Estimates for ideal, clean interfaces

| Compound | Functional | Remark | W$_{sep}$ [J/m²] |
|---|---|---|---|
| fcc Th(111)/bcc Nb(100) junction | ML-r²SCAN+rVV10 | - | 3.25 |
| Fm-3m TaN(100) on Pm-3m NiAl(110) | ML-r²SCAN+rVV10 | - | 2.46 |
| hexagonal TiB$_{2}$(0001)/hexagonal Pd$_{2}$Si(0001) junction | ML-r²SCAN+rVV10 | - | 4.35 |
| Fm-3m ThGe(100) on I-42d CdSnP2(100) | ML-r²SCAN+rVV10 | this method failed a lab check: work of separation | 1.38 |
| hcp Os(10$\bar{1}$1)/tetragonal CuAl$_{2}$(101) junction | ML-r²SCAN+rVV10 | - | 4.49 |
| Fd-3m Ge(111) on I41/a SrMoO4(101) | ML-r²SCAN+rVV10 | - | 0.56 |
| Pm-3m MgAu(100) on Cmcm LaRh(010) | ML-r²SCAN+rVV10 | - | 1.97 |
| Os(0001)/SiO$_{2}$(110) (rutile structure) interface | ML-r²SCAN+rVV10 | this method failed a lab check: a work of adhesion's change between two substrates | 1.05 |